Surrogate-model predictions

Compound	Theory	Remark	W$_{sep}$ [J m⁻²]
cubic Cu(100)/orthorhombic SiS$_2$(010)	surrogate r2SCAN+rVV10	this method failed a lab check: work of separation	0.5
hexagonal YB$_2$(10$\bar{1}$1)/monoclinic TaON(100)	surrogate r2SCAN+rVV10	this method failed a lab check: work of separation	1.8
Im-3m Ta(100) on Pm-3n Mo3Ga(100)	surrogate r2SCAN+rVV10	-	4.9
orthorhombic YCuS$_2$(001)/cubic Cs$_2$TeBr$_6$(111)	surrogate r2SCAN+rVV10	-	0.3
cubic ScAl$_3$(111)/orthorhombic DyCl$_3$(021)	surrogate r2SCAN+rVV10	this method failed a lab check: work of separation	0.6
orthorhombic CoB(001)/cubic Ti$_3$AlC(111)	surrogate r2SCAN+rVV10	-	6
film of NiAl(110) on LaPO$_4$(010) (monazite type)	surrogate r2SCAN+rVV10	this method failed a lab check: a work of adhesion's change between two substrates	0.5
tetragonal W$_5$Si$_3$(100)/tetragonal Mo$_5$Si$_3$(100)	surrogate r2SCAN+rVV10	-	5.8
F-43m CuI(110) on Pm-3m BaSnO3(100)	surrogate r2SCAN+rVV10	-	0.7
hexagonal Be(10$\bar{1}$0)/hexagonal Mg(10$\bar{1}$1)	surrogate r2SCAN+rVV10	-	2.1
W(110) (Im$\bar{3}$m)/monoclinic Pd$_7$Se$_2$(001)	surrogate r2SCAN+rVV10	-	4
monoclinic Pt$_3$Si(11$\bar{1}$)/rhombohedral GeSb$_2$Te$_4$(0001)	surrogate r2SCAN+rVV10	this method failed a lab check: work of separation	1.2